Machine-learning estimates, not calculations

| Compound | Symmetry | System | Theory | Remark | Result |
|---|---|---|---|---|---|
| orthorhombic yttrium fluoride | - | migration of the sulfur interstitial, charge state -2 | ML-predicted r²SCAN | - | migration barrier 1.18 eV |
| InP (indium phosphide) | - | migration of the vanadium interstitial, charge state +2 | ML-r²SCAN | - | migration barrier 1.38 eV |
| HfO2 | Pca21 | C migration by the interstitial mechanism, polar orthorhombic, charge +2 | ML-predicted r²SCAN | - | migration barrier 1.05 eV |
| cubic diamond (carbon) | - | hydrogen interstitial complexed with a substitutional vanadium atom | ML-estimated HSE | - | binding energy of the complex ((vanadium_C–H_i)[2+] formed from vanadium_C[1+] + H_i[1+], positive = bound) 0.09 eV |
| alpha-alumina | - | tungsten replacing aluminum complexed with an aluminum-on-oxygen antisite defect | estimated HSE | shallow levels aren't counted | charge-state transition level (1−/2−) referenced to the VBM 6.78 eV |
| wurtzite AlN | P63mc | Y on Al's site next to interstitial K | ML-HSE | - | binding energy of the complex (Fermi energy at the valence band edge, positive = bound) 0.06 eV |
| InGaZnO4 | P2/m | W on In's site next to interstitial Fe, an ordered alloy | surrogate HSE | - | binding energy of the complex ((W_In–Fe_i)[5+] formed from W_In[3+] + Fe_i[2+], positive = bound) -1.4 eV |
| α-quartz silica | P3221 | fluorine interstitial complexed with yttrium replacing silicon | ML-estimated HSE | - | binding energy of the complex (Fermi energy at the valence band edge, positive = bound) 0.94 eV |
| 3C-silicon carbide | F-43m | sulfur replacing carbon complexed with beryllium replacing silicon | ML-estimated HSE | - | binding energy of the complex (Fermi energy at the conduction band edge, positive = bound) 3.14 eV |
| GaSb (gallium antimonide) | - | sodium interstitial complexed with iron replacing gallium | ML-estimated HSE | - | binding energy of the complex (Fermi energy at the conduction band edge, positive = bound) 0.39 eV |
| ZnO (zinc oxide) | - | titanium replacing zinc complexed with iron replacing zinc | estimated HSE | shallow levels aren't counted | charge-state transition level (3+/2+) referenced to the VBM 0.81 eV |
| GaAs (gallium arsenide) | - | chlorine interstitial complexed with a gallium vacancy | ML-estimated HSE | shallow levels aren't counted | charge-state transition level (1−/2−) referenced to the VBM 0.54 eV |
| GaP (gallium phosphide) | - | migration of the silicon interstitial, charge state +2 | ML-r²SCAN | - | migration barrier 1.05 eV |
| Si (silicon) | - | chlorine interstitial complexed with a substitutional platinum atom | ML-predicted HSE | - | binding energy of the complex ((Pt_Si–Cl_i)[1−] formed from Pt_Si[1−] + Cl_i[0], positive = bound) 1.37 eV |
| cubic indium oxide | - | indium vacancy complexed with beryllium replacing indium | ML-HSE | shallow levels aren't counted | charge-state transition level (1−/3−) referenced to the VBM 2.51 eV |
| zinc-blende SiGe | F-43m | Pt on Ge's site next to interstitial H, an ordered alloy | ML-predicted HSE | - | binding energy of the complex ((Pt_Ge–H_i)[1+] formed from Pt_Ge[0] + H_i[1+], positive = bound) 0.77 eV |
| MgO (magnesium oxide) | - | vanadium interstitial complexed with boron replacing magnesium | ML-estimated HSE | - | binding energy of the complex ((B_Mg–vanadium_i)[0] formed from B_Mg[0] + vanadium_i[0], positive = bound) 3 eV |
| tetragonal strontium titanate | - | tin replacing titanium complexed with iron replacing titanium | ML-predicted HSE | shallow levels aren't counted | charge-state transition level (1−/2−) under the CBM 0.24 eV |
| cubic boron arsenide | F-43m | potassium interstitial complexed with aluminum replacing boron | estimated HSE | - | binding energy of the complex (Fermi energy at the conduction band edge, positive = bound) 0.17 eV |
| alpha-quartz GeO2 | P3121 | Si on Ge's site next to Ti on Ge's site | ML-estimated HSE | - | binding energy of the complex (Fermi level at the host's own trapped hole's level, positive = bound) 0.18 eV |
| HfZrO4 (HZO) | Pc | chromium interstitial complexed with carbon replacing hafnium, an ordered alloy | estimated HSE | shallow levels aren't counted | charge-state transition level (2−/3−) referenced to the VBM 4.84 eV |
| TiSi2 | Fddd | P migration by the vacancy mechanism, C54, on Ti's site, paired with a vacancy of Ti | ML-estimated r²SCAN | - | migration barrier 3.58 eV |
| wurtzite GaN | P63mc | C on Ga's site next to interstitial K | ML-predicted HSE | - | binding energy of the complex ((C_Ga–K_i)[0] formed from C_Ga[1+] + K_i[1+] + 2 e⁻, positive = bound) 1.05 eV |
| zincblende zinc sulfide | - | diffusion of sulfur-site gallium via sulfur vacancies, charge state +1 | estimated HSE | - | migration barrier 2.14 eV |
| 2H-molybdenum disulfide | - | chlorine interstitial complexed with arsenic replacing molybdenum | ML-estimated HSE | - | binding energy of the complex ((As_Mo–Cl_i)[0] formed from As_Mo[1−] + Cl_i[1+], positive = bound) 1.13 eV |
| monoclinic zirconia | - | iron interstitial complexed with copper replacing zirconium | ML-predicted HSE | - | binding energy of the complex ((Cu_Zr–Fe_i)[1+] formed from Cu_Zr[1−] + Fe_i[2+], positive = bound) 2.25 eV |
| ceria (CeO2) | Fm-3m | beryllium interstitial complexed with nitrogen replacing oxygen | ML-HSE | - | binding energy of the complex ((N_O–Be_i)[7+] formed from N_O[5+] + Be_i[2+], positive = bound) -0.92 eV |
| ZnTe (zinc telluride) | - | migration of the manganese interstitial, charge state 0 | surrogate r²SCAN | - | migration barrier 0.54 eV |
| wurtzite beryllium oxide | - | migration of the niobium interstitial, charge state +5 | ML-estimated r²SCAN | - | migration barrier 2.76 eV |
| rhombohedral lithium tantalate | - | migration of the indium interstitial, charge state +1 | estimated r²SCAN | - | migration barrier 1.18 eV |
| ZnSe (zinc selenide) | - | phosphorus replacing zinc complexed with carbon replacing zinc | ML-HSE | shallow levels aren't counted | charge-state transition level (3+/1+) referenced to the VBM 0.88 eV |
| sinoite (disilicon dinitride oxide) | - | tin replacing silicon complexed with molybdenum replacing silicon | ML-HSE | - | binding energy of the complex ((Mo_Si–Sn_Si)[2−] formed from Mo_Si[0] + Sn_Si[2−], positive = bound) 0.58 eV |